Estimates from a network trained on simulations for known or invented materials:

ML-DFT (r2SCAN) gives RbCrF4 (I4/mcm) (remark: without LO-TO splitting) a highest zone-center phonon frequency of 615 cm⁻¹.

ML-r2SCAN0 gives Al₆MnBa₂F₂₄ (No. 6) (remark: without LO-TO splitting) a highest zone-center phonon frequency of 752 cm⁻¹.

ML-DFT (r2SCAN) predicts that PbAg₂BaF₈ (No. 199) (remark: without LO-TO splitting) has a highest zone-center phonon frequency of 423 cm⁻¹.

ML-r2SCAN+rVV10 predicts that CdMgLi₂P₂ (No. 122) (remark: without LO-TO splitting) has a highest zone-center phonon frequency of 399 cm⁻¹.

ML-DFT (r2SCAN) gives Cd4Nb2O9 (P3c1) (remark: without LO-TO splitting) a highest zone-center phonon frequency of 801 cm⁻¹.

ML-r2SCAN+U gives Ta2Zn7Cu7O24 (P2) (remark: without LO-TO splitting) a highest zone-center phonon frequency of 750 cm⁻¹.

ML-DFT (r2SCAN) gives CsBCl₄ (No. 62) (remark: without LO-TO splitting) a highest zone-center phonon frequency of 769 cm⁻¹.

ML-r2SCAN+rVV10 predicts that TiZnCu₂S₄ (No. 82) (remark: without LO-TO splitting) has a highest zone-center phonon frequency of 410 cm⁻¹.

ML-DFT (r2SCAN) gives Co₃C (No. 4) (remark: without LO-TO splitting) a highest zone-center phonon frequency of 658 cm⁻¹.

ML-r2SCAN+U gives Co₃LuO₆ (No. 12) (remark: without LO-TO splitting) a highest zone-center phonon frequency of 686 cm⁻¹.

ML-DFT (r2SCAN) gives Lu₃Gd₅O₁₂ (No. 24) (remark: without LO-TO splitting) a highest zone-center phonon frequency of 586 cm⁻¹.

ML-r2SCANh predicts that Sc₁₅GdO₂₄ (No. 6) (remark: without LO-TO splitting) has a highest zone-center phonon frequency of 706 cm⁻¹.

ML-DFT (r2SCAN) predicts that ThGeO₄ (No. 141) (remark: without LO-TO splitting) has a highest zone-center phonon frequency of 832 cm⁻¹.

ML-DFT (r2SCAN) gives C₂H₇GdO₈S (No. 2) (remark: without LO-TO splitting) a highest zone-center phonon frequency of 3684 cm⁻¹.

ML-DFT (r2SCAN) gives Cu₂In₂Tl₂Te₂O₁₃ (No. 22) (remark: without LO-TO splitting) a highest zone-center phonon frequency of 737 cm⁻¹.

ML-r2SCAN+rVV10 gives Lu₂Y₂SrTe₆Se₃ (No. 5) (remark: without LO-TO splitting) a highest zone-center phonon frequency of 194 cm⁻¹.

ML-r2SCANh gives Bi₂SO₅ (No. 2) (remark: without LO-TO splitting) a highest zone-center phonon frequency of 1036 cm⁻¹.

ML-r2SCAN+U predicts that CaV₄O₂₀P₄ (No. 2) (remark: without LO-TO splitting) has a highest zone-center phonon frequency of 1184 cm⁻¹.

ML-DFT (r2SCAN) predicts that V₄Nb₄SrBaO₂₂ (No. 11) (remark: without LO-TO splitting) has a highest zone-center phonon frequency of 1025 cm⁻¹.

ML-r2SCAN+rVV10 gives CdCuLiGeSe₄ (No. 82) (remark: without LO-TO splitting) a highest zone-center phonon frequency of 335 cm⁻¹.

ML-DFT (r2SCAN) gives Ga₁₁Tl₃Cs₂As₁₂P₄ (No. 121) (remark: without LO-TO splitting) a highest zone-center phonon frequency of 362 cm⁻¹.

ML-DFT (r2SCAN) predicts that GaNi7As8O18 (P-1) (remark: without LO-TO splitting) has a highest zone-center phonon frequency of 799 cm⁻¹.

ML-r2SCAN0 predicts that Ba₂SiO₄ (No. 62) (remark: without LO-TO splitting) has a highest zone-center phonon frequency of 967 cm⁻¹.

ML-DFT (r2SCAN) predicts that MoBa₃O₆ (No. 225) (remark: without LO-TO splitting) has a highest zone-center phonon frequency of 766 cm⁻¹.